ML estimates for known or invented materials:

Q: What does ML-HSE06 on a learned potential's paths give for V_Y migration in Y₂O₃ (yttrium oxide) [#206] (ion charge: 3, path: the easiest)?
A: The activation barrier for hopping is 2.5 eV.

Task: estimate the ML-r2SCAN+rVV10 result for B9H16CuSr2O7 [P-1].
Answer: effective mass of holes 10 m0

Task: estimate the ML-r2SCAN+rVV10 result for Si₀.₄₇N₀.₃H₀.₂₃ glass (2.864 g/cm3) (remark: a learned potential made the glass).
Answer: energy of formation ΔEf -0.4 eV per atom

Q: What does ML-r2SCAN meta-GGA give for Au₂NiBa₆ [#58]?
A: The incompressibility is 14 GPa.

Q: What does ML-r2SCAN meta-GGA give for CdPb on amorphous Al2O3 (remark: a learned potential made the glass)?
A: The unrelaxed interfacial separation energy per unit area is 0.3 J m⁻².

Q: What does ML-DD-RSH-CAM give for a phosphorus substitutional on silicon (P_Si) in SiB₃ (silicon triboride) [#74] (remark: further charges may be stable)?
A: The (0/-1) defect level above the top of the valence band is 1.9 eV.

Task: estimate the ML-r2SCAN on a learned potential's paths result for V_In migration in Ta₃InO₉ [#11] (ion charge: 3, path: the easiest).
Answer: activation barrier for hopping 2.5 eV

Task: estimate the ML-r2SCAN+rVV10 result for cubic Si (111) covered by orthorhombic K₂Se₃ (100), lattice match 4 (remark: this method failed a lab check).
Answer: ideal work of separation (W_sep) 1.5 J m⁻²